README: all listed values are machine-learned estimates of what the stated method would give and should not be cited as calculations or measurements. Some random noise has been added.

As for a pair made of C-site Te and F in an interstitial position in 4H-silicon carbide, the association energy (neutral pair from neutral constituents, energy cost of separating the pair) with ML-HSE06 comes out at 2.6 eV.
For the complex formed by a P-for-In substitution and interstitial O in bixbyite In$_2$O$_3$, we find the ML-HSE06 binding energy (positive if they attract) (between neutral defects) to be 1.5 eV.
What does ML-HSE06 give for the pairing energy (positive means attraction) for neutral defects of Ni on In's site next to interstitial Cu in zinc-blende InP (F-43m)? 0.8 eV.
Note that the ML-HSE06 E_bind (> 0 is attractive) for neutral pair from neutral constituents for the vacancy–Cd complex (Va_La–Cd_La) in A-La₂O₃ is about -0.6 eV.
In ML-HSE06, the pair binding energy for neutral defects (positive means attraction) associated with a pair made of Au in an interstitial position and Zn in an interstitial position in bromellite (beryllium oxide) is 3.22 eV.
Our ML-HSE06 estimate of the binding energy (positive if they attract) (between neutral defects) for a copper–niobium defect pair (Cu(Sn)–Nb(i)) in α-SnO is 0.9 eV.
The association energy for neutral pair from neutral constituents (positive if bound) for a vacancy–Au defect pair (VGe–AuGe) in α-quartz germanium(IV) oxide (P3_121, trigonal), according to ML-HSE06, is about 3.17 eV.
With exchange and correlation described by ML-HSE06, the binding energy E_b (neutral pair from neutral constituents, positive = bound) for a vacancy of Ti next to S on O's site in rutile TiO2 (P42/mnm) is 5.6 eV.
